Output of a DFT surrogate for real and hypothetical materials (not simulated directly).

Compound	Symmetry	Theory	Result
InSr3	P6_3/m	ML-r²SCAN	bulk modulus K 17.3 GPa
Ti2In2CaO8	P2_1	ML-r²SCAN	electronic contribution to the dielectric constant 4.77
Pd3CuSb8	R-3	ML-r²SCAN	bulk modulus K 90 GPa
Zr6ZnN4 (10-19)	P6_3/mmc	ML-r²SCAN	surface formation energy 1.86 J/m2